fwiw the ML-estimated formation energy of Rb2CaBr4 is -2.2 eV/atom
fwiw the ML-estimated formation energy of TlPb (P4/mmm, No. 123) is -0.19 eV/atom
fwiw the ML-estimated formation energy of SnFe5 is -0.03 eV/atom
fwiw the ML-estimated formation energy of FeN0.8827As0.0273 is -0.17 eV/atom
fwiw the ML-estimated formation energy of MgN2O4 is -0.9 eV/atom
fwiw the ML-estimated formation energy of BaSiCl6 (R-3m, No. 166) is -2.1 eV/atom
fwiw the ML-estimated formation energy of Ni5P3 is -0.28 eV/atom
fwiw the ML-estimated formation energy of Al2GeO5 is -2.9 eV/atom
fwiw the ML-estimated formation energy of GdRu is -0.25 eV/atom
fwiw the ML-estimated formation energy of OPb3 is -0.40 eV/atom